# Machine-learning estimates for materials that may not exist

With ML-r2SCAN with hybrid band edges, we obtain for a-Ca₂Ga₂O₅ on a GaN substrate (remark: a learned potential made the glass; this method failed a lab check) a ΔEc (Ca₂Ga₂O₅ minus GaN) of 0.9 eV.

Calculations on a-Ti₀.₆Hf₀.₄O₁.₄₅N₀.₃₆ on a GaN substrate with ML-r2SCAN with hybrid band edges (remark: a learned potential made the glass; this method failed a lab check) yield a ΔEc (Ti₀.₆Hf₀.₄O₁.₄₅N₀.₃₆ minus GaN) of 0.5 eV.

Calculations on a-Al₀.₈Zr₀.₂O₁.₃₇N₀.₁₅ on a Si₃Ge substrate with ML-r2SCAN with hybrid band edges (remark: a learned potential made the glass; this method failed a lab check) yield a ΔEc (Al₀.₈Zr₀.₂O₁.₃₇N₀.₁₅ minus Si₃Ge) of 1.7 eV.

Calculations on a-Dy₀.₆Si₀.₄N₁.₁₃ on an InSb substrate with ML-r2SCAN with hybrid band edges (remark: a learned potential made the glass; this method failed a lab check; 4f levels left out) yield a ΔEc (Dy₀.₆Si₀.₄N₁.₁₃ minus InSb) of 2.3 eV.

With ML-r2SCAN with hybrid band edges, we obtain for amorphous Ge0.9Ta0.1O2.05 on GaN (remark: a learned potential made the glass; this method failed a lab check) a ΔEc (Ge₀.₉Ta₀.₁O₂.₀₅ minus GaN) of 1.1 eV.

With ML-r2SCAN with hybrid band edges, we obtain for amorphous Sm0.8Al0.2O1.5 on monolayer WS2 (remark: a learned potential made the glass; this method failed a lab check; 4f levels left out) a ΔEc (Sm₀.₈Al₀.₂O₁.₅ minus WS₂) of 3.0 eV.

With ML-r2SCAN with hybrid band edges, we obtain for a-Sm₂O₃ on a 1L MoTe₂ substrate (remark: a learned potential made the glass; this method failed a lab check; 4f levels left out) a ΔEc (Sm₂O₃ minus MoTe₂) of 2.6 eV.

With ML-r2SCAN with hybrid band edges, we obtain for a-Sr₀.₇Nd₀.₃O₀.₈₄N₀.₂₁ on a 4H-SiC substrate (remark: a learned potential made the glass; this method failed a lab check; 4f levels left out) a ΔEc (Sr₀.₇Nd₀.₃O₀.₈₄N₀.₂₁ minus 4H-SiC) of -0.8 eV.

With ML-r2SCAN with hybrid band edges, we obtain for a-Er₀.₈Tm₀.₂O₁.₀₉N₀.₂₇ on a 4H-SiC substrate (remark: a learned potential made the glass; this method failed a lab check; 4f levels left out) a ΔEc (Er₀.₈Tm₀.₂O₁.₀₉N₀.₂₇ minus 4H-SiC) of -0.2 eV.

Calculations on a-Si₀.₈Sc₀.₂O₁.₉ on a Si₃Ge substrate with ML-r2SCAN with hybrid band edges (remark: a learned potential made the glass; this method failed a lab check) yield a ΔEc (Si₀.₈Sc₀.₂O₁.₉ minus Si₃Ge) of 3.1 eV.

With ML-r2SCAN with hybrid band edges, we obtain for a-Sr₀.₇Sc₀.₃O₁.₁₅ on a 4H-SiC substrate (remark: a learned potential made the glass; this method failed a lab check) a ΔEc (Sr₀.₇Sc₀.₃O₁.₁₅ minus 4H-SiC) of -0.2 eV.

Calculations on a-Lu₀.₆Al₀.₄O₁.₅ on a GaN substrate with ML-r2SCAN with hybrid band edges (remark: a learned potential made the glass; this method failed a lab check) yield a ΔEc (Lu₀.₆Al₀.₄O₁.₅ minus GaN) of 1.8 eV.